crystal  symmetry  system  theory  remark  result
amorphous Si69B31 oxynitride with 36% N  -  -  ML-r2SCAN+rVV10  a learned potential made the glass  tensile modulus 101 GPa
Co2Si (001)/SrSe (100) stack  -  -  ML-r2SCAN+rVV10 with HSE06 band edges  this method failed a lab check  electron injection barrier 1.00 eV
Sr4As2O  I4/mmm  N on O's site, in the growth that favours it most  ML-r2SCAN+rVV10 with HSE06 band edges  further charges may be stable  energy of defect formation with the Fermi level at the gap centre 0.27 eV
amorphous tin zinc indium oxide (Sn0.46Zn0.39In0.15O1.535)  -  -  ML-r2SCAN+rVV10  a learned potential made the glass  formation energy E_f -1.70 eV atom⁻¹
monoclinic LiCaZnV2(PO4)3  C2/c  -  ML-r2SCAN+U  -  shear modulus μ 54 GPa
(301)-oriented monoclinic KGa5Te8 surface  P2  -  ML-r2SCAN+rVV10  -  VBM depth below vacuum 5.14 eV
triclinic LiZn2CuPd2Pt2  P1  -  ML-DFT (r2SCAN)  -  formation energy -0.48 eV atom⁻¹
Rb2CuYCl6  Fm-3m  -  ML-hybrid DFT (HSE06)  -  estimated bandgap 4.38 eV
orthorhombic BaIn6Se11  Ima2  -  ML-r2SCAN+rVV10  -  electron band mass 0.44 m0
hexagonal C (0001) on top of NbSb2 (20-1)  -  -  ML-r2SCAN+rVV10  this method failed a lab check  work of separation 0.30 J/m²
monoclinic Al2SnAs2  P21/c  -  ML-r2SCAN+rVV10  -  compression modulus 54 GPa
SrZnCl6  R-3m  -  ML-DFT (r2SCAN)  -  compression modulus 20.7 GPa
MgZn9Cd2O24  P6322  -  ML-DFT (r2SCAN)  -  formation energy -0.85 eV atom⁻¹
rhombohedral Zr4CN3  R-3m  -  ML-DFT (r2SCAN)  -  ρ(300 K) 16.2 micro-ohm cm
LaZn on Si(111)  -  -  ML-r2SCAN with HSE06 band edges  this method failed a lab check  electron injection barrier 0.31 eV
cubic Mg2NbCrO6  Fm-3m  -  ML-r2SCAN+U  without LO-TO splitting  maximum zone-center phonon frequency (no LO-TO splitting) 838 cm⁻¹
amorphous Sn0.63Al0.26Ga0.11Ox  -  -  ML-r2SCAN with HSE06's shift  a learned potential made the glass; this method failed a lab check  estimated Tauc band gap 2.70 eV
triclinic C10H13O11Pr  P-1  -  ML-r2SCAN+rVV10  -  compression modulus 29.0 GPa
Be4Te3Se  P-4m2  N on Te's site, in the growth that favours it most  ML-r2SCAN with HSE06 band edges  further charges may be stable  energy of defect formation with the Fermi level at the gap centre 1.48 eV
orthorhombic LaRu2BP  Cmcm  -  ML-DFT (r2SCAN)  -  shear modulus μ 78 GPa
orthorhombic zirconium(IV) oxide  Pca21  Y replacing Zr  ML-r2SCAN with HSE06 band edges  further charges may be stable  (0/1-) thermodynamic transition level above the valence band edge 0.72 eV
triclinic Sr7YTi7Si7Ir14  P1  -  ML-DFT (r2SCAN)  -  formation energy -0.88 eV atom⁻¹
monoclinic Tb2Ti16PtO37  C2/c  -  ML-hybrid DFT (HSE06)  4f levels left out  estimated bandgap 3.48 eV
amorphous Ta-Te-O-N (cation ratio Ta:Te = 79:21, N/(N+O) = 0.39)  -  -  ML-DFT (r2SCAN)  a learned potential made the glass  energy of formation -1.87 eV atom⁻¹